Surrogate-model predictions

{"formula": "V3Si(100) [Pm-3n] grown on ZrN(100) [Fm-3m]", "xc": "surrogate r2SCAN+rVV10", "W_sep [J m-2]": 3.5}